# Machine-learning estimates for possibly hypothetical materials

At the ML-r²SCAN+rVV10 with HSE06 band edges level, monolayer ZrNCl on TiTe2 (remark: this method failed a lab check) shows an electron barrier of 0.38 eV.

According to ML-r²SCAN+rVV10 with HSE06 band edges, monolayer MoSi2N4 on Ti3C2Cl2 (remark: this method failed a lab check) has an electron barrier of 1.24 eV.

At the ML-r²SCAN+rVV10 with HSE06 band edges level, 1L-α-In2Se3 (tetrahedral In down)/Mo(100) (remark: this method failed a lab check) shows an electron barrier of 0.43 eV.

According to ML-r²SCAN+rVV10 with HSE06 band edges, monolayer SnO on Au(110) (remark: this method failed a lab check) has an electron barrier of 1.60 eV.